According to ML-r²SCAN, quasi-harmonic to first order, Re₂Si₂Pd₄W₃ in No. 160 has an average linear CTE at 300 K (r2SCAN) of 6.6 10⁻⁶/K. According to ML-DFT (r2SCAN), IrRhTiLaLi₂TeSi in No. 160 (temperature: 300) has an isotope-pure κph at T = 300 K, averaged over directions (BTE, r2SCAN) of 4.3 W/m·K. According to ML-r²SCAN+rVV10, amorphous As₃₂Se₄₄Te₂₄ (remark: a learned potential made the glass) has a Young's modulus of elasticity of 16.0 GPa. According to ML-DFT (r2SCAN), a (201̄)-oriented intermetallic Ca₈Cu₂In surface in No. 12 has a specific surface energy of 0.57 J/m². At the ML-r²SCAN with HSE06 band edges level, the VPt₂/AlAs(110) interface (remark: this method failed a lab check) shows a Schottky barrier Φn of 0.91 eV. At the ML-DFT (r2SCAN) level, intermetallic SrAgTa in No. 44 shows a plasma energy ħω_p of 3.34 eV. According to ML-DFT (r2SCAN), a (110)-oriented intermetallic Ba₃InGa₄ surface in No. 12 has a work function Φ of 2.46 eV. At the ML-r²SCAN+rVV10 level, intermetallic KLi₂Bi in No. 59 shows a heat of formation of -0.58 eV/atom. At the ML-r²SCAN and r²SCAN+rVV10 level, RbHSO4 in P21/c shows an electronic dielectric constant of 2.21. At the ML-r²SCAN with HSE06's shift level, amorphous Nb61Si29Ta10 oxide (remark: a learned potential made the glass; this method failed a lab check) shows a predicted Tauc gap of 4.37 eV. At the ML-r²SCAN+rVV10 with HSE06 band edges level, cubic Nb₃Pt(111) on top of orthorhombic YCuS₂(100), coincidence cell 2 (remark: this method failed a lab check) shows a Schottky barrier Φn of 0.77 eV. According to ML-DFT (PBEsol), intermetallic Ce₃Pr in No. 221 has an incompressibility of 39.6 GPa. At the ML-DFT (r2SCAN) level, Ni alloyed with Mo (T = 600 K) shows a segregation free energy at grain boundaries (ΔF_seg) of -0.28 eV. At the ML-r²SCAN+rVV10 level, monolayer GaS on VTe2 shows an unrelaxed work of adhesion of 0.25 J/m². At the ML-r²SCAN with HSE06 band edges level, the point defect V_F in YOF in No. 166 (remark: further charges may be stable) shows a (1−/0) defect level above the top of the valence band of 5.73 eV. At the ML-DFT (r2SCAN) level, intermetallic Sc₅Co₂AuIn₂ in No. 127 shows a plasma energy ħω_p of 2.48 eV. According to ML-r²SCAN+U, with HSE06's ε∞, the neodymium iron gallium oxide Nd₂FeGaO₆ in No. 1 has a static relative permittivity of 23.5. At the ML-r²SCAN+rVV10 level, amorphous Ag45Zn35Sn20 oxide (remark: a learned potential made the glass) shows an energy of formation from the elements of -1.24 eV/atom. At the ML-r²SCAN+rVV10 with HSE06 band edges level, 4H SiC(101̄0) on an orthorhombic GeSe(100) substrate shows a VBO (film − the substrate) of -0.93 eV. According to ML-DFT (r2SCAN), Hf2NiGe2 in C2/m has a predicted band gap of 0.00 eV. At the ML model of a learned potential level, amorphous 31.5Al₂O₃-26Ta₂O₅-42.5SiO₂ (mol%) shows a mass density of 4.24 g/cm^3. At the ML-DD-RSH-CAM level, the point defect Li_Hg in AlCdHgCuTe₄ in No. 82 (remark: further charges may be stable) shows a (1−/0) defect level above the top of the valence band of 0.03 eV. At the ML-r²SCAN+rVV10 level, the ML α-In₂Se₃ (tetrahedral In down)/ZrN(100) interface shows an unrelaxed work of adhesion of 1.58 J/m². According to ML-HSE06 on a learned potential's paths, La migration by the vacancy mechanism in LaLuO3 in Pnma (charge: 3, path: the easiest) has a barrier height for migration of 3.23 eV. According to ML-DFT (r2SCAN), amorphous 32.8Al₂O₃-36.1ZrO₂-18.9In₂O₃-12.3Ga₂O₃ (mol%) (remark: a learned potential made the glass) has a static relative permittivity of 13.7. At the ML-DFT (r2SCAN) level, AlSc in contact with a-Al₂O₃, with 2 interfacial O atoms per nm² (remark: a learned potential made the glass) shows an unrelaxed W_sep of 2.89 J/m². According to ML-r²SCAN with HSE06 band edges, the Er/β-Ga₂O₃(100) interface (remark: this method failed a lab check; 4f levels left out) has a Schottky barrier Φn of 0.06 eV. At the ML-r²SCAN+rVV10 level, Mg₂NaK₃Si₂O₈ in No. 5 shows an incompressibility of 67 GPa. According to ML-RPBE, the (114) surface of Ni12GeIr3 in P4/mmm has an adsorption energy of atomic hydrogen at the GGA-RPBE level of -0.54 eV. According to ML-DFT (r2SCAN), the scandium tin oxide Sc₂Sn₂O₅ in No. 2 (remark: without LO-TO splitting) has a highest Γ-point phonon frequency of 666 cm⁻¹. At the ML-hybrid DFT (HSE06) level, B4Sb3P in P-4m2 shows a predicted band gap of 1.02 eV. According to ML-r²SCAN+rVV10 with HSE06 band edges, cubic NaCl(100) on an orthorhombic Te₂SO₇(110) substrate has a VBO (film − the substrate) of 0.50 eV.